Calculated results with some random noise added

With approximate r2SCAN, we obtain for the -2 state of the Sn_Si-V_Si pair in SiC in P63mc (4H, unpaired electrons: 2) an activation energy for migration (within the (0 0 1) plane) of 3.25 eV.
Calculations on W on the Rh site paired with a Rh vacancy in fcc Rh with approximate r2SCAN yield a diffusion barrier (in all three dimensions) of 2.16 eV.
Calculations on Fe in interstitial configuration [+3] in monoclinic HfO2 (unpaired electrons: 3) with approximate r2SCAN (remark: If the spin changes on the way, to 5 unpaired electrons, the barrier in r2SCAN could be as low as 3.09 eV; If the spin changes on the way, to 5 unpaired electrons, the barrier in HSE06 could be as low as 2.86 eV) yield a migration enthalpy (in all three dimensions) of 3.36 eV.
Calculations on vanadium diffusing interstitially in tetragonal hafnium(IV) silicate in I41/amd (zircon-type, q=+2, unpaired electrons: 3) with approximate hybrid DFT (HSE06) yield a migration energy barrier along the [0 0 1] direction of 1.36 eV.
With approximate r2SCAN, we obtain for Ge interstitial in the 0 charge state in AlAs in F-43m (zinc-blende) a migration enthalpy (in all three dimensions) of 0.83 eV.
With approximate r2SCAN, we obtain for W migration by the interstitial mechanism in ZrSiO4 in I41/amd (zircon-type, charge +2, unpaired electrons: 2) (remark: If the spin changes on the way, to 0 unpaired electrons, the barrier in r2SCAN could be as low as 0.99 eV; If the spin changes on the way, to 0 unpaired electrons, the barrier in HSE06 could be as low as 1.05 eV) an activation energy for migration (along [0 0 1]) of 0.85 eV.
With approximate r2SCAN, we obtain for S migration by the vacancy mechanism in InP in F-43m (zinc-blende, on P's site, paired with a vacancy of P, charge +2) (remark: The guest and the vacancy have formal charges of one sign, so they may repel, and be kept together only by the definition) a diffusion barrier (in all three dimensions) of 1.93 eV.
With approximate r2SCAN, we obtain for the 0 state of S on O moving with a neighbouring V_O in MgO (rock-salt) a migration barrier (in all three dimensions) of 4.98 eV.
With approximate r2SCAN, we obtain for migration of interstitial Ru in SrTiO3 in I4/mcm (tetragonal, charge +4, unpaired electrons: 2) (remark: The search reached its limit of time before it had tried every likely hop, so a lower path is likelier than usual; The test that the top is a first-order saddle didn't settle) a migration barrier (in all three dimensions) of 0.64 eV.
With approximate r2SCAN, we obtain for the interstitial N atom, q = +3 in SnO2 in P42/mnm (rutile) a migration barrier (along [0 0 1]) of 1.02 eV.
Calculations on Pd_Ir with a neighbouring V_Ir in fcc Ir with approximate r2SCAN yield a hopping barrier for long-range diffusion (in all three dimensions) of 2.46 eV.
Calculations on N-site As with an adjacent N vacancy in the +1 charge state in GaN in P63mc (wurtzite) with approximate r2SCAN yield a rate-limiting migration barrier (in all three dimensions) of 4.75 eV.
Calculations on Br on interstitial sites carrying total charge -1 in YOF (rhombohedral) with approximate HSE06 (remark: In r2SCAN a form with the displaced host atom further from the guest, or the host further rearranged, lies up to 0.3 eV below the lowest compact form) yield a long-range migration barrier (within the (0 0 1) plane) of 1.2 eV.
Calculations on K(i), q = +1 in ZrO2 in P21/c (monoclinic) with approximate HSE06 yield a long-range migration barrier (along [0 1 0]) of 2.16 eV.
Calculations on interstitial Al atoms in the +1 charge state in Si in Fd-3m (diamond-cubic) with approximate r2SCAN yield a kinetic barrier to long-range diffusion (at least along [1 0 -1]) of 1.36 eV.
With approximate r2SCAN, we obtain for the -2 state of S interstitial in rhombohedral LaAlO3 a kinetic barrier to long-range diffusion (in all three dimensions) of 2.26 eV.
Calculations on Au on interstitial sites carrying total charge +1 in InGaZnO4 (ordered crystalline) with approximate r2SCAN (remark: r2SCAN's barrier changed by +0.31 eV from the smaller supercell to the larger, so it may not be converged in the cell's size) yield a kinetic barrier to long-range diffusion (along [0 1 0]) of 1.16 eV.
Calculations on the +3 state of interstitial Ta atoms in SnO in P4/nmm (tetragonal) with approximate r2SCAN (remark: r2SCAN's barrier changed by +0.70 eV from the smaller supercell to the larger, so it may not be converged in the cell's size) yield an energy barrier for diffusion (excluding formation) (within the (0 0 1) plane) of 1.86 eV.
With approximate r2SCAN, we obtain for the -1 state of Sc_Zn–V_Zn pair in ZnS in F-43m (zinc-blende) an activation energy for migration (in all three dimensions) of 1.63 eV.
With approximate r2SCAN, we obtain for Ti migration by the vacancy mechanism in Co in P63/mmc (hcp, on Co's site, paired with a vacancy of Co) a diffusion barrier (in all three dimensions) of 0 eV.
With approximate r2SCAN, we obtain for interstitial vanadium diffusion in zinc-blende boron monoarsenide (+1 charge state, unpaired electrons: 2) an E_mig for 3D diffusion of 2.94 eV.
Calculations on F interstitial, q = -1 in CdTe (zinc-blende) with approximate r2SCAN yield a migration barrier (in all three dimensions) of 0.42 eV.
Calculations on migration of interstitial Pd in GeO2 in P42/mnm (rutile, charge +2) with approximate r2SCAN yield a migration energy (along [0 0 1]) of 0.78 eV.
Calculations on Al interstitial carrying total charge +1 in zinc-blende GaSb with approximate r2SCAN yield a kinetic barrier to long-range diffusion (in all three dimensions) of 1.62 eV.
Calculations on interstitially diffusing Ge in charge state 0 in BN (zinc-blende) with approximate HSE06 yield a migration enthalpy (in all three dimensions) of 5.55 eV.
Calculations on Pt in interstitial configuration in charge state +2 in BeO in P63mc (wurtzite) with approximate HSE06 yield a migration barrier (in all three dimensions) of 0.89 eV.
Calculations on Ga(i)^+1 in Ge (diamond-cubic) with approximate HSE06 yield an activation energy for migration (in all three dimensions) of 1.49 eV.
Calculations on Sn on the Ti site paired with a Ti vacancy [-4] in TiO2 (anatase) with approximate r2SCAN (remark: The r2SCAN search in 96 sites also met a path whose top is at only about 2.1 eV) yield a migration barrier (in all three dimensions) of 2.13 eV.
With approximate r2SCAN, we obtain for the B_La–V_La complex in the -3 charge state in hexagonal La2O3 a kinetic barrier to long-range diffusion (within the (0 0 1) plane) of 1.41 eV.
With approximate HSE06, we obtain for interstitial K diffusion in ZnO in P63mc (wurtzite, charge +1) a migration barrier (within the (0 0 1) plane) of 0.97 eV.
Calculations on interstitial B diffusion in GaAs in F-43m (zinc-blende, charge +1) with approximate HSE06 yield a migration barrier (in all three dimensions) of 0.89 eV.
Calculations on Cl hopping via vacancies in LiTaO3 in R3c (rhombohedral, on O's site, paired with a vacancy of O, charge +3) with approximate HSE06 (remark: The guest and the vacancy have formal charges of one sign, so they may repel, and be kept together only by the definition) yield a diffusion barrier (within the (0 0 1) plane) of 0.92 eV.